{"compound": "CeNpS4", "space_group": "P4/mmm, #123", "system": "neutral neptunium vacancy (V_Np), at the Np-rich extreme", "method": "ML-r2SCAN+rVV10", "formation energy [eV]": 7.73}
{"compound": "Y8Ta3VGe12Ir16", "space_group": "Cm, #8", "system": "neutral tantalum vacancy (Vac_Ta), at the Ta-rich extreme", "method": "ML-DFT (r2SCAN)", "formation energy [eV]": 2.85}
{"compound": "CaPdO2", "space_group": "Pmna, #53", "system": "neutral oxygen vacancy (V_O), at the O-rich extreme", "method": "ML-DFT (r2SCAN)", "formation energy [eV]": 3.22}
{"compound": "LiEuB3S6", "space_group": "Cc, #9", "system": "neutral europium vacancy (V_Eu), at the Eu-rich extreme", "method": "ML-r2SCAN+rVV10", "formation energy [eV]": 4.31}
{"compound": "KCr(SeO4)2", "space_group": "P-3", "system": "neutral Se vacancy, Se-rich", "method": "ML-r2SCAN+U", "formation energy [eV]": 5.80}
{"compound": "TiTaC2", "space_group": "R-3m, #166", "system": "neutral tantalum vacancy (V_Ta), at the Ta-rich extreme", "method": "ML-DFT (r2SCAN)", "formation energy [eV]": 5.74}
{"compound": "Y5Ge4", "space_group": "P63/mcm, #193", "system": "neutral germanium vacancy (V_Ge), at the Ge-rich extreme", "method": "ML-DFT (r2SCAN)", "formation energy [eV]": 2.16}
{"compound": "Nd3Mn2Sb3O14", "space_group": "R-3m, #166", "system": "neutral antimony vacancy (V_Sb), at the Sb-rich extreme", "method": "ML-r2SCAN+U", "formation energy [eV]": 6.91}
{"compound": "LaPtAl6", "space_group": "Imm2", "system": "neutral La vacancy, La-rich", "method": "ML-DFT (r2SCAN)", "formation energy [eV]": 3.66}
{"compound": "LaFeNiP2", "space_group": "I-4m2, #119", "system": "neutral phosphorus vacancy (V_P), at the P-rich extreme", "method": "ML-DFT (r2SCAN)", "formation energy [eV]": 2.89}
{"compound": "La3Ti6In2Ir10", "space_group": "P4/m", "system": "neutral La vacancy, La-rich", "method": "ML-DFT (r2SCAN)", "formation energy [eV]": 3.61}
{"compound": "Zr3Cu4Si4", "space_group": "Immm", "system": "neutral Cu vacancy, Cu-rich", "method": "ML-DFT (r2SCAN)", "formation energy [eV]": 0.86}
{"compound": "Y6CO2N2", "space_group": "C2/m", "system": "neutral O vacancy, O-rich", "method": "ML-DFT (r2SCAN)", "formation energy [eV]": 6.73}
{"compound": "C6H8O4Zn", "space_group": "P2/c", "system": "neutral Zn vacancy, Zn-rich", "method": "ML-DFT (r2SCAN)", "formation energy [eV]": 5.56}
{"compound": "Y2Co7", "space_group": "R-3m, #166", "system": "neutral yttrium vacancy (V_Y), at the Y-rich extreme", "method": "ML-DFT (r2SCAN)", "formation energy [eV]": 1.95}
{"compound": "HfRuIrAl", "space_group": "F-43m, #216", "system": "neutral ruthenium vacancy (V_Ru), at the Ru-rich extreme", "method": "ML-DFT (r2SCAN)", "formation energy [eV]": 1.53}
{"compound": "NaCuNi2F7", "space_group": "C2/c, #15", "system": "neutral sodium vacancy (V_Na), at the Na-rich extreme", "method": "ML-r2SCAN+U", "formation energy [eV]": 4.71}
{"compound": "Ti4MoRu3", "space_group": "P63/mmc, #194", "system": "neutral ruthenium vacancy (V_Ru), at the Ru-rich extreme", "method": "ML-DFT (r2SCAN)", "formation energy [eV]": 2.96}
{"compound": "Hf3ZrN2", "space_group": "C2/m", "system": "neutral N vacancy, N-rich", "method": "ML-DFT (r2SCAN)", "formation energy [eV]": 4.11}
{"compound": "La2TeO6", "space_group": "P2/c", "system": "neutral O vacancy, O-rich", "method": "ML-hybrid DFT (HSE06)", "formation energy [eV]": 2.65}
{"compound": "ordered In0.75Ga0.25Sb", "space_group": "P-43m, #215", "system": "neutral antimony vacancy (V_Sb), at the Sb-rich extreme", "method": "ML-DFT (r2SCAN)", "formation energy [eV]": 2.57}
{"compound": "ordered GeTe0.25S0.75", "space_group": "P-1, #2", "system": "neutral sulfur vacancy (V_S), at the S-rich extreme", "method": "ML-r2SCAN+rVV10", "formation energy [eV]": 2.22}
{"compound": "Y4CuAg3Ge4", "space_group": "P63/mmc, #194", "system": "neutral copper vacancy (V_Cu), at the Cu-rich extreme", "method": "ML-DFT (r2SCAN)", "formation energy [eV]": 0.78}
{"compound": "Ca5B3N6", "space_group": "Im-3m", "system": "neutral N vacancy, N-rich", "method": "ML-DFT (r2SCAN)", "formation energy [eV]": 3.39}
{"compound": "Tm5MgIn3", "space_group": "P63/mcm", "system": "neutral Mg vacancy, Mg-rich", "method": "ML-DFT (r2SCAN)", "formation energy [eV]": 1.04}
{"compound": "Ca2Nb2O7", "space_group": "Cc, #9", "system": "neutral oxygen vacancy (V_O), at the O-rich extreme", "method": "ML-DFT (r2SCAN)", "formation energy [eV]": 5.77}
{"compound": "ordered GaSb0.125As0.875", "space_group": "F-43m, #216", "system": "neutral gallium vacancy (V_Ga), at the Ga-rich extreme", "method": "ML-DFT (r2SCAN)", "formation energy [eV]": 2.89}
{"compound": "K2In2Te3", "space_group": "C2/m, #12", "system": "neutral tellurium vacancy (V_Te), at the Te-rich extreme", "method": "ML-HSE06+D3", "formation energy [eV]": 2.16}
{"compound": "Sr2Ru5B4", "space_group": "Pbam, #55", "system": "neutral ruthenium vacancy (V_Ru), at the Ru-rich extreme", "method": "ML-DFT (r2SCAN)", "formation energy [eV]": 1.81}
{"compound": "SrNb7O9", "space_group": "P4/mmm, #123", "system": "neutral oxygen vacancy (V_O), at the O-rich extreme", "method": "ML-DFT (r2SCAN)", "formation energy [eV]": 5.48}
{"compound": "ZrPt3Ga2C2", "space_group": "P3m1, #156", "system": "neutral zirconium vacancy (V_Zr), at the Zr-rich extreme", "method": "ML-DFT (r2SCAN)", "formation energy [eV]": 4.28}
{"compound": "MgNpO4", "space_group": "Cmmm, #65", "system": "neutral oxygen vacancy (V_O), at the O-rich extreme", "method": "ML-DFT (r2SCAN)", "formation energy [eV]": 3.50}